# ML estimates for materials that may not exist (not simulated directly)

crystal; symmetry; system; theory; remark; result
C2221 Y3TaO7(110) on F-43m BeS(111)B; -; -; ML-r2SCAN+rVV10; this method failed a lab check; ideal work of separation 1.69 J/m2
CdSnTe4Zn; I-4; (1 0 1) surface; an ML model of the study of adsorption in HSE06+D4 (starting from r2SCAN's structures); -; HSE06-D4 adsorption energy of OH 0.67 eV
film of Cr(110) on PtSi(011); -; -; ML-r2SCAN+rVV10; this method failed a lab check; ideal work of separation 3.48 J/m2
AlInN2; Pmc21; Mg_Al defect; ML-hybrid DFT (HSE06); further charges may be stable; ε(0/-) − Ev 0.32 eV
RbNbSBr4; C2; -; ML-DFT (r2SCAN); -; estimated band-gap energy 1.99 eV
amorphous BLaOx (B:La = 72:28); -; -; ML-r2SCAN+rVV10; a learned potential made the glass; Young's modulus 63 GPa
Fe2NNb3; P4132; -; ML-r2SCAN, quasi-harmonic to first order; -; r²SCAN orientation-averaged coefficient of linear thermal expansion at 300 K 6.8 ppm/K
LuN2Y; R-3m; -; ML-r2SCAN+rVV10; -; estimated band-gap energy 0.48 eV
SrBiO3(010) (P21/c) on a NiO(100) (Fm-3m) substrate; -; -; ML-r2SCAN+rVV10; this method failed a lab check; ideal work of separation 1.19 J/m2
ZrNi3(10-11) (P63/mmc) deposited on ScPO4(110) (I41/amd); -; -; ML-r2SCAN+rVV10 with HSE06 band edges; this method failed a lab check; electron injection barrier 1.76 eV
CuMn2O6W; P1; -; ML-r2SCAN+U; -; estimated band-gap energy 0.87 eV
Na4CdP2; I212121; temperature: 300; ML-r2SCAN+rVV10; -; isotope-pure κph at T = 300 K, averaged over directions (BTE, r2SCAN) 1.12 W m-1 K-1
H2K2Se; C2/c; (1 0 0) surface; ML-DFT (r2SCAN); -; γ_surf 0.20 J/m2
CsO2Sb; P42/mnm; -; ML-DD-RSH-CAM with spin-orbit coupling; -; estimated band-gap energy 4.88 eV
BCoO3; R-3c; -; ML-r2SCAN, quasi-harmonic to first order; -; r²SCAN orientation-averaged coefficient of linear thermal expansion at 300 K 5.0 ppm/K
SrMg3TiN4; I41/a; Li on Mg's site; ML-r2SCAN with HSE06 band edges; further charges may be stable; ε(0/-) − Ev 0.56 eV
P4/mmm NbIr(101) on P42/mnm MgF2(110); -; -; ML-r2SCAN+rVV10; this method failed a lab check; ideal work of separation 0.86 J/m2
CsDyO2; P63/mmc; (0001) surface; ML-DFT (r2SCAN); 4f levels left out; ionisation energy 1.80 eV
ML phosphorene in contact with graphite; -; -; ML-r2SCAN+rVV10 with HSE06 band edges; this method failed a lab check; electron injection barrier 0.74 eV
LaYO3(100) (Pnma) on AlInP2(100) (P-4m2) [zincblende (110)]; -; -; ML-r2SCAN+rVV10 with HSE06 band edges; -; valence band step from AlInP2 to LaYO3 -2.28 eV
Cs2PbTeSe; P21/m; -; ML-r2SCAN+rVV10; -; estimated band-gap energy 1.28 eV
Mg; P63/mmc; dilute Hf impurity; ML-DFT (r2SCAN); -; impurity solution energy relative to its pure element 0.87 eV
NiO6SnTe; P321; -; ML-DFT (r2SCAN); -; static εr 10.9
Al0.9Zn0.1O0.88N0.38 deposited on GaN; -; -; ML-r2SCAN with hybrid band edges; "a learned potential made the glass; this method failed a lab check"; conduction-edge offset (Al0.9Zn0.1O0.88N0.38 relative to GaN) 1.71 eV